These calculated values have been blurred a little, so none is exact

{"compound": "zircon (ZrSiO4)", "system": "P-on-Si substitution and the La-on-Zr substitution side by side", "method": "approximate HSE06", "0/-2 ionization level above the VBM [eV]": 5.85}
{"compound": "zincite (ZnO)", "system": "Na on Zn's site next to S on O's site", "method": "approximate HSE06", "transition level above valence band (+1/-1) [eV]": 1.47}
{"compound": "cubic GaSb", "system": "complex of the Zn_Ga substitutional defect and an empty Ga lattice site at nearest-neighbour separation", "method": "approximate HSE06", "transition level for -2/-3 relative to the VBM [eV]": 0.05}
{"compound": "hexagonal La2O3", "system": "substitutional N on the O site as a nearest neighbour of Zr substituting for La", "method": "approximate HSE06", "remark": "the host may rearrange around N_O–Zr_La(+5); N_O–Zr_La(+5) may not be converged", "(+5/+3) level measured from the valence band maximum [eV]": 1.92}
{"compound": "B1 MgO", "system": "F on O's site next to a vacancy of Mg", "method": "approximate HSE06", "(0/-1) level measured from the valence band maximum [eV]": 1.41}
{"compound": "wurtzite GaN", "system": "complex of P on the N site and a missing Ga atom", "method": "approximate HSE06", "remark": "P_N–v_Ga(0) can rearrange into a lower defect; P_N–v_Ga can rearrange into a lower defect", "0/-1 charge-state transition energy above the VBM [eV]": 1.22}
{"compound": "Hf0.5Zr0.5O2 in hafnia's polar orthorhombic form, with Hf and Zr in alternate (001) planes", "system": "complex of one La atom in place of a host Hf atom and one Ti atom in place of a host Hf atom at nearest-neighbour separation", "method": "approximate HSE06", "location of ε(-2/-3) above the valence band edge [eV]": 5.32}
{"compound": "α-quartz SiO2", "system": "S on the O site paired with Sn replacing a Si atom", "method": "approximate HSE06", "remark": "the host may rearrange around S_O–Sn_Si(-1)", "0/-1 level, VBM-referenced [eV]": 6.05}
{"compound": "diamond", "system": "one S atom in place of a host C atom and Al at a site normally held by C side by side", "method": "approximate HSE06", "transition level above valence band (0/-1) [eV]": 4.24}
{"compound": "4H-SiC", "system": "Mg_Si-Mg_Si complex", "method": "approximate HSE06", "remark": "Mg_Si–Mg_Si can rearrange into a lower defect", "ε(+1/0) referenced to the valence band edge [eV]": 0.03}
{"compound": "α-Al2O3", "system": "vacancy on the Al sublattice and the C_Al substitutional defect on neighbouring sites", "method": "approximate HSE06", "transition level above valence band (+1/0) [eV]": 1.53}
{"compound": "monoclinic HfO2", "system": "V_Hf-H_i complex", "method": "approximate HSE06", "remark": "the host may rearrange around v_Hf–H_i(-5); v_Hf–H_i(-5) may not be converged", "transition level above valence band (-3/-5) [eV]": 5.46}
{"compound": "bixbyite Y2O3", "system": "O interstitial beside an O atom at an interstitial site", "method": "approximate HSE06", "position of the +1/0 level above the VBM [eV]": 1.04}
{"compound": "zinc-blende AlAs", "space_group": "F-43m", "system": "vacancy left by a missing As atom and a single Al vacancy on neighbouring sites", "method": "approximate HSE06", "+2/+1 level, VBM-referenced [eV]": 0.5}
{"compound": "InGaZnO4", "space_group": "P2/m", "system": "N on O's site next to interstitial F, an ordered alloy", "method": "approximate HSE06", "remark": "N_O–F_i can rearrange into a lower defect", "-1/-2 ionization level above the VBM [eV]": 2.22}
{"compound": "Si-I", "system": "V_Si vacancy beside N in place of one Si atom", "method": "approximate HSE06", "E(+1/0) − E_VBM [eV]": -0.18}
{"compound": "rhombohedral LaAlO3", "system": "Hf at a site normally held by Al next to the Al vacancy", "method": "approximate HSE06", "remark": "the host may rearrange around Hf_Al–v_Al(+2); the host may rearrange around Hf_Al–v_Al(+1)", "transition level above valence band (+2/+1) [eV]": 0.82}
{"compound": "β-Ga2O3", "system": "nearest-neighbour pair of one C atom in place of a host O atom and a single Li atom replacing Ga", "method": "approximate HSE06", "remark": "C_O–Li_Ga(-1) has rearranged away from the named sites; C_O–Li_Ga(-2) has rearranged away from the named sites", "-1/-2 charge-state transition energy above the VBM [eV]": 3.65}
{"compound": "zinc-blende GaP", "system": "substitutional O on the P sublattice", "method": "approximate HSE06", "+1/0 level relative to the VBM [eV]": 1.58}
{"compound": "2H-WSe2", "system": "complex of a single Cl atom replacing Se and a single O atom replacing Se at nearest-neighbour separation", "method": "approximate HSE06", "position of the +1/0 level above the VBM [eV]": 1.86}
{"compound": "BN", "space_group": "F-43m", "system": "O on N's site", "method": "approximate HSE06", "ε(+1/-1) referenced to the valence band edge [eV]": 5.27}
{"compound": "bixbyite In2O3", "space_group": "Ia-3", "system": "V_O-V_O pair", "method": "approximate HSE06", "energy of the +4/+2 transition above the valence band top [eV]": 1.85}
{"compound": "zinc-blende InP", "system": "single Se atom replacing P directly beside the P-on-In substitution", "method": "approximate HSE06", "remark": "at or just beyond a band edge in HSE06", "transition level above valence band (+3/+2) [eV]": -0.32}
{"compound": "rutile SnO2", "system": "H_i defect immediately neighbouring the Ga-on-Sn substitution", "method": "approximate HSE06", "transition level above valence band (+1/0) [eV]": -0.22}